Machine-learning estimates, not calculations

* beta-Ga2O3 (space group C2/m), As at an O site paired with S at an O site: ML-predicted HSE06 (remark: shallow levels aren't counted) transition level above valence band (+3/+1) 1.64 eV
* hexagonal La2O3 (space group P-3m1), Sc on La's site next to a vacancy of O: estimated HSE06 (remark: shallow levels aren't counted) 0/-2 level, VBM-referenced 5 eV
* 4H-SiC (space group P63mc), S on Si's site next to interstitial F: ML-HSE06 binding energy associated with S_Si(0) + F_i(-1) → S_Si–F_i(-1) 0.76 eV
* cubic CdTe, Al in place of one Cd atom next to In at a Cd site: surrogate HSE06 binding energy evaluated at the valence band's top -0.21 eV
* diamond cubic Si (space group Fd-3m), O_Si-Co_i pair: estimated HSE06 binding energy with the Fermi level at the conduction band's bottom 1.72 eV
* bixbyite Y2O3, C_Y-Zn_Y pair: estimated HSE06 (remark: shallow levels aren't counted) position of the -2/-4 level above the VBM 4.92 eV
* tungstenite (WS2) (space group P63/mmc), carbon atom occupying a sulfur site paired with carbon on the sulfur site: ML-estimated HSE06 binding energy associated with C_S(-1) + C_S(0) → C_S–C_S(-1) 0.92 eV
* Cu2O (space group Pn-3m), substitutional Ta on the Cu site paired with one Ge atom in place of a host Cu atom at nearest-neighbour distance: estimated HSE06 binding energy for Ge_Cu(0) + Ta_Cu(0) → Ge_Cu–Ta_Cu(0) 0.66 eV
* zinc-blende BAs, As-on-B substitution immediately neighbouring Cl on the As sublattice: ML-HSE06 binding energy (positive if they attract) (As_B(+1) + Cl_As(+1) → As_B–Cl_As(+2)) 0.97 eV
* zinc-blende GaAs, 1NN complex of Li at an interstitial site with H at an interstitial site: surrogate HSE06 binding energy in the neutral charge state 1.69 eV
* 2H-WSe2 (space group P63/mmc), first-neighbour pair formed by one Li atom in an interstitial position and the Ni-on-W substitution: ML-HSE06 charge-neutral pair binding energy 1.32 eV
* monoclinic HfO2, Y_Hf-Li_i pair: surrogate HSE06 (remark: shallow levels aren't counted) transition level above valence band (0/-1) 5.58 eV